README: all listed values are machine-learned estimates of what the stated method would give and should not be cited as calculations or measurements. Some random noise has been added.

For the Co(0001)/ZrSiO4(100) (zircon structure) interface with C at a dose of 7.6e14 cm^-2 (remark: not checked against measurements), the work of separation (relaxed, with the impurity staying on whichever surface gives the lower energy) at the ML-estimated r2SCAN level of theory is 0.8 J/m2.
The entry for a layer of Co(0001) on a substrate of X1 oxyorthosilicate-type La2SiO5(100) with O at 1/2 monolayer coverage sandwiched between them (remark: not checked against measurements) records the ML-estimated r2SCAN relaxed work of separation (impurity left on the energetically preferred surface) as 0.52 J/m2.
The predicted separation energy per unit area (after relaxation, impurity kept on the side that minimizes the energy) for the In(101)-on-orthorhombic perovskite-type YAlO3(100) interface carrying F impurities at 2.6e14 cm⁻² (remark: this method failed a lab check: a work of adhesion's change between two substrates), using ML-estimated r2SCAN+rVV10, is 1.6 J/m².
Checked the ML-estimated r2SCAN work of separation (relaxed separated slabs minus the joined interface, per unit area, with the impurity on its preferred side) for a film of Pt(111) on LiNbO3(11-20) (lithium niobate structure) with Cl at a dose of 1.2e15 cm^-2 at the interface (remark: not checked against measurements) and got about 0.50 J/m2.
For the Al(111)-on-ZrSi(210) (FeB structure) interface carrying a sheet density of 4.6e14 S atoms per cm² (remark: not checked against measurements), ML-estimated r2SCAN gives the work of separation (relaxed separated slabs minus the joined interface, per unit area, with the impurity on its preferred side) as about 1.15 J/m2.
The short answer is that the ML-estimated r2SCAN interfacial work of separation for a film of Ir(111) on fluorite-type SrF2(110) with 4.3 O atoms per square nanometre at the interface (remark: not checked against measurements) is about 0.1 J/m².
ML-estimated r2SCAN+rVV10 predicts the relaxed work of adhesion for α-MoB-type MoB(112) coated with Fe(110), with an amount of C equivalent to 0.40 ML at the boundary (remark: this method has passed no lab check, and failed one on pairs that react) to be about 3.4 J/m².
